Task: estimate the ML-HSE06+SOC result for Ge/In0.375Al0.625As on GaAs(110) (remark: this method failed a lab check).
Answer: conduction band lineup (In$_{0.375}$Al$_{0.625}$As measured from Ge) 0.1 eV

Task: estimate the ML-r²SCAN result for Sr$_{2}$Ga$_{2}$SnO$_{7}$ (P2$_{1}$) (evaluated at temperature T = 300 K).
Answer: κ$_{lat}$ without phonon-isotope scattering 2.0 W m⁻¹ K⁻¹

Task: estimate the ML model of the study of a defect (r²SCAN+rVV10, against HSE06's band edges) result for interstitial H in SrBiCuS3 (Pnma) (remark: further charges may be stable).
Answer: defect formation energy (DFE) with E$_{F}$ at the center of the band gap, under defect-favoring growth conditions 1.5 eV

Q: What does ML-r²SCAN+rVV10 with HSE06 band edges give for ZnWO$_{4}$ (010) with a Mg (0001) overlayer?
A: The Schottky barrier height for electrons is 0.3 eV.

Q: What does ML-HSE give for NaSbSeS (P3m1)?
A: The estimated VBM–CBM gap is 1.4 eV.

Task: estimate the ML-r²SCAN result for a $\mathrm{V_{Ir}}^{0}$ center in ZrIr$_{2}$Mn$_{2}$ (I4/mmm) (in the iridium-rich limit).
Answer: formation enthalpy 2.1 eV

Task: estimate the ML-r²SCAN result for the GaP (100)–Pt$_{3}$In interface.
Answer: interface energy 0.3 J/m2

Task: estimate the ML-r²SCAN+rVV10 result for Cu$_{2}$GeSe$_{3}$ (010) with a PrCd (100) overlayer (remark: this method failed a lab check).
Answer: work of interfacial separation 2.8 J/m2

Task: estimate the ML-r²SCAN result for the ZnSe (001)–PdCoO$_{2}$ interface.
Answer: interface energy -1.2 J/m2

Q: What does ML-r²SCAN give for the HfTaN$_{3}$ (1 0 0) surface (Pba2)?
A: The E$_{vac}$ − E$_{VBM}$ is 5.9 eV.

Q: What does ML-r²SCAN give for TlIr(IO3)4 (C2)?
A: The formation enthalpy is -0.5 eV atom⁻¹.

Task: estimate the ML-r²SCAN result for Ac$_{2}$O(CN$_{2}$)$_{2}$ (C2/c) (temperature: 300).
Answer: direction-averaged phonon thermal conductivity of the isotopically pure crystal at 300 K from the Boltzmann transport equation with r2SCAN 3 W m⁻¹ K⁻¹

Q: What does ML-r²SCAN with HSE06 band edges give for the Si (111)–ScAg$_{4}$ interface (remark: this method failed a lab check)?
A: The Schottky barrier height for electrons is 0.3 eV.

Q: What does ML-r²SCAN give for the ZnS (110)–ZrNi interface?
A: The interface energy is -0.4 J/m2.

Task: estimate the ML-r²SCAN+rVV10 result for the TiSi$_{4}$O$_{10}$ (0 0 1) surface (P$\bar{4}$2$_{1}$m).
Answer: E$_{vac}$ − E$_{VBM}$ 7.8 eV

Q: What does ML-r²SCAN+rVV10 with HSE06 band edges give for the hexagonal MoS$_{2}$ (0001)/Ge$_{2}$ON$_{2}$ (110) interface?
A: The valence band lineup (MoS$_{2}$ measured from Ge$_{2}$ON$_{2}$) is 1.6 eV.

Task: estimate the ML-r²SCAN with HSE06 band edges result for Al on N's site in AlN (F-43m) (remark: further charges may be stable).
Answer: transition level ε(0/+) measured from the VBM 3.6 eV

Task: estimate the ML-r²SCAN result for NdPt (Cmcm).
Answer: K$_{0}$ 101 GPa

Task: estimate the ML-r²SCAN result for K2SiS6O21 (P-3).
Answer: electron effective mass 0.8 m_0

Task: estimate the ML-r²SCAN, from the Fermi surface result for Zr$_{5}$Se$_{4}$ (I4/m).
Answer: mean plasma energy ħω_p 2.5 eV

Task: estimate the ML-r²SCAN result for K$_{4}$YMg$_{2}$As$_{3}$Pd$_{2}$S$_{10}$ (C2/c).
Answer: estimated VBM–CBM gap 1.6 eV

Task: estimate the ML-r²SCAN+rVV10 with HSE06 band edges result for the BeF$_{2}$ (10$\bar{1}$0)/GaF$_{3}$ (01$\bar{1}$2) interface.
Answer: valence band lineup (BeF$_{2}$ measured from GaF$_{3}$) 0.0 eV

Task: estimate the ML-GGA-PBEsol result for Hf$_{4}$Zn$_{4}$Mo$_{3}$W$_{3}$N$_{16}$ (Cm).
Answer: estimated VBM–CBM gap 0.1 eV

Task: estimate the ML-DD-RSH-CAM result for a $\mathrm{O_{N}}$ center in TbHfTaN$_{4}$ (Pbca) (remark: further charges may be stable; 4f levels left out).
Answer: transition level ε(0/+) measured from the VBM 1.5 eV